{"compound": "RbCa7W7ReO32", "space_group": "P2", "system": "Li on Ca's site", "method": "ML-DD-RSH-CAM", "remark": "further charges may be stable", "trap level Et − Ev (0/−) [eV]": 2.36}
{"compound": "As₆Ca₈Sr", "space_group": "#148", "system": "lithium on the strontium site (Li_Sr)", "method": "ML-r2SCAN with HSE06 band edges", "remark": "further charges may be stable", "trap level Et − Ev (0/−) [eV]": 0.12}
{"compound": "SOCl2", "space_group": "P21/c", "system": "interstitial S", "method": "ML-r2SCAN with HSE06 band edges", "remark": "further charges may be stable", "trap level Et − Ev (0/−) [eV]": 3.22}
{"compound": "bismuth indate", "space_group": "#2", "system": "chlorine on the oxygen site (Cl_O)", "method": "ML-r2SCAN with HSE06 band edges", "remark": "further charges may be stable", "trap level Et − Ev (0/−) [eV]": 3.21}
{"compound": "GaN₄PZn₂", "space_group": "#82", "system": "silicon on the nitrogen site (Si_N)", "method": "ML-r2SCAN with HSE06 band edges", "remark": "further charges may be stable", "trap level Et − Ev (0/−) [eV]": 2.48}
{"compound": "FeInO₃", "space_group": "#155", "system": "antisite iron on the indium sublattice (Fe_In)", "method": "ML-r2SCAN with HSE06 band edges", "remark": "further charges may be stable", "trap level Et − Ev (0/−) [eV]": 2.96}
{"compound": "Ba₂LaO₆Sb", "space_group": "#148", "system": "magnesium on the lanthanum site (Mg_La)", "method": "ML-r2SCAN with HSE06 band edges", "remark": "further charges may be stable", "trap level Et − Ev (0/−) [eV]": 0.98}
{"compound": "AlBCu₂S₄", "space_group": "#82", "system": "bismuth on the copper site (Bi_Cu)", "method": "ML-hybrid DFT (HSE06)", "remark": "further charges may be stable", "trap level Et − Ev (0/−) [eV]": 2.44}